Neural-network predictions for possibly hypothetical materials (not calculations):

When NaO6TmWZn (space group No. 4) is calculated with ML-r2SCAN, the electron effective mass m* is 4.4 m0. We ran ML-r2SCAN+rVV10, without spin-orbit coupling, over all directions on P4Sb2Zn3 (space group No. 24) and found that its electron effective mass m* is 0.32 m0.